# Approximate values from a learned model for possibly hypothetical materials (not calculations)

Sc(0001)–ML Bi2Se3 interface by ML-r²SCAN+rVV10 with HSE06 band edges (remark: this method failed a lab check) → barrier height ΦBn -0.56 eV
monolayer h-BN on RhTe2 by ML-r²SCAN+rVV10 with HSE06 band edges (remark: this method failed a lab check) → barrier height ΦBn 3.83 eV
monolayer WS2 on CoSi2(111) by ML-r²SCAN+rVV10 with HSE06 band edges (remark: this method failed a lab check) → barrier height ΦBn 1.32 eV
HfSiS–ML WSe2 interface by ML-r²SCAN+rVV10 with HSE06 band edges (remark: this method failed a lab check) → barrier height ΦBn 1.27 eV
Ti2CCl2–ML ZrSe2 interface by ML-r²SCAN+rVV10 with HSE06 band edges (remark: this method failed a lab check) → barrier height ΦBn 0.23 eV
CoSi2(111)–ML MoSi2N4 interface by ML-r²SCAN+rVV10 with HSE06 band edges (remark: this method failed a lab check) → barrier height ΦBn 1.29 eV
monolayer SnS on Sb(01-12) by ML-r²SCAN+rVV10 with HSE06 band edges (remark: this method failed a lab check) → barrier height ΦBn 1.06 eV
monolayer SnSe on Sn(101) by ML-r²SCAN+rVV10 with HSE06 band edges (remark: this method failed a lab check) → barrier height ΦBn 0.74 eV
Pb(100)–ML GaTe interface by ML-r²SCAN+rVV10 with HSE06 band edges (remark: this method failed a lab check) → barrier height ΦBn 0.49 eV
Cu3Au(111)–ML PbI2 interface by ML-r²SCAN+rVV10 with HSE06 band edges (remark: this method failed a lab check) → barrier height ΦBn 0.00 eV
monolayer α-In2Se3 (octahedral In down) on Sn(100) by ML-r²SCAN+rVV10 with HSE06 band edges (remark: this method failed a lab check) → barrier height ΦBn -0.46 eV
monolayer Bi2Te3 on Cd(0001) by ML-r²SCAN+rVV10 with HSE06 band edges (remark: this method failed a lab check) → barrier height ΦBn -0.80 eV
TiSe2–ML WSe2 interface by ML-r²SCAN+rVV10 with HSE06 band edges (remark: this method failed a lab check) → barrier height ΦBn 1.80 eV
monolayer h-BN on TaS2 by ML-r²SCAN+rVV10 with HSE06 band edges (remark: this method failed a lab check) → barrier height ΦBn 3.99 eV
Fe(110)–ML WS2 interface by ML-r²SCAN+rVV10 with HSE06 band edges (remark: this method failed a lab check) → barrier height ΦBn 0.78 eV
monolayer SnS on TiN(110) by ML-r²SCAN+rVV10 with HSE06 band edges (remark: this method failed a lab check) → barrier height ΦBn 1.05 eV